# ML estimates for materials that may not exist (not simulated directly)

Formula & Symmetry & Method & Mean electron effective mass [m_e] \\
\hline
C13H9ClOAs & P2_1, no. 4 & ML-r2SCAN+rVV10 & 5 \\
Cr1 Cu2 F9 P2 & P-1, no. 2 & ML-r2SCAN & 7 \\
Ca1 Cs3 F9 Pb2 & P-3m1, no. 164 & ML-r2SCAN & 1.0 \\
ReTcSe2S2 & P-1 & ML-r2SCAN+rVV10 & 0.8 \\
C26H10F2Sb4Se2 & P-1 & ML-r2SCAN+rVV10 & 1.1 \\
Al16 Ba7 O32 Pb1 & P3, no. 143 & ML-r2SCAN & 0.8 \\
B5 Mg1 Na3 O10 & Imm2, no. 44 & ML-r2SCAN & 0.6 \\
Ba2Tb2Mn4O11 & Ibam & ML-r2SCAN+U & 1.3 \\
NaAg3HfTe4 & P-43m & ML-r2SCAN+rVV10 & 0.8 \\
Ca1 Cl2 H2 Sr1 & C2, no. 5 & ML-r2SCAN & 0.8 \\
Au1 Rb3 Si4 & Pmmn, no. 59 & ML-r2SCAN & 0.5 \\
Ac6 Ba1 H8 N6 Sr3 & P1, no. 1 & ML-r2SCAN & 0.8 \\
Cs4 Ge1 H4 N2 O3 & P2_1/c, no. 14 & ML-r2SCAN & 0.4 \\
Ag1 O8 W2 Y1 & P2/c, no. 13 & ML-r2SCAN & 3 \\
Li2ZrGe3N6 & P-1 & ML-r2SCAN & 0.7 \\
F5 Mn1 Sr1 Tl1 & C2/c, no. 15 & ML-r2SCAN+U+rVV10 & 0.7 \\
Br6 Ca1 Sn1 Tl2 & Fm-3m, no. 225 & ML-r2SCAN+rVV10 & 0.5 \\
Al3 Cu4 Fe1 O8 & P-3m1, no. 164 & ML-r2SCAN+U & 8 \\
Ba1 Cs2 S2 & Ibam, no. 72 & ML-r2SCAN+rVV10 & 0.4 \\
Cr1 In1 O6 Ti1 Zn1 & Pc, no. 7 & ML-r2SCAN+U & 1.9 \\
C16H18Br2O3 & P2_1, no. 4 & ML-r2SCAN+rVV10 & 8 \\
Ba1 Ca1 Mg1 P2 & Cmc2_1, no. 36 & ML-r2SCAN+rVV10 & 0.4 \\
Au1 In1 Mo1 S4 & P2_1, no. 4 & ML-r2SCAN+rVV10 & 0.9 \\
Cl1 F1 K1 & I4/mmm, no. 139 & ML-r2SCAN+rVV10 & 1.5 \\